Q: What does ML-DFT-r2SCAN give for Si3Rh5 [Amm2]?
A: The heat of formation is -0.74 eV per atom.

Task: estimate the ML-r²SCAN+rVV10 result for cubic Laves phase MgCu2(111) on rhombohedral YOF(01-12), fit 2 (remark: this method failed a lab check).
Answer: work of separation W_sep 0.81 J m⁻²

Q: What does ML-r²SCAN+rVV10 give for ZrTa2O7 [No. 14]?
A: The predicted electronic band gap is 3.52 eV.

Q: What does an ML model of a dielectric-dependent hybrid + spin-orbit coupling give for an YInO3/KTa0.75Nb0.25O3 heterostructure on LaAl0.75Sc0.25O3(001) (remark: this method failed a lab check)?
A: The barrier height for electrons going from YInO3 to KTa0.75Nb0.25O3 is -1.74 eV.

Q: What does ML-DFT-r2SCAN give for O in Cu at 500 K?
A: The GB segregation free energy is -0.87 eV.

Q: What does ML-DFT-r2SCAN give for the (210) surface plane of Sr4TiSi2Sn7 [No. 7]?
A: The surface energy σ is 0.58 J m⁻².

Task: estimate the ML-r²SCAN+rVV10 result for Ga24CrSb7Te48 [No. 8].
Answer: heat of formation -0.29 eV per atom

Q: What does ML-r²SCAN+rVV10 with HSE06 band edges give for a rhombohedral RbLaSe2(10-14)/PbFCl-type NdSF(001) stack (remark: 4f levels left out)?
A: The barrier height for holes going from RbLaSe2 to NdSF is 0.83 eV.

Task: estimate the ML-DFT-r2SCAN result for the (20-3) surface plane of BaLaZnTaO6 [No. 4].
Answer: surface energy σ 1.12 J m⁻²

Q: What does ML-DFT-r2SCAN give for the (211) surface plane of NiV2 [No. 58]?
A: The WF is 4.37 eV.

Q: What does ML-DFT-r2SCAN give for Cu6Ag7Sn3HgP33 [No. 146] (remark: without LO-TO splitting)?
A: The top zone-centre optical mode is 465 cm-1.

Task: estimate the ML-r²SCAN+U result for Rb2SrVF6 [No. 225].
Answer: heat of formation -3.38 eV per atom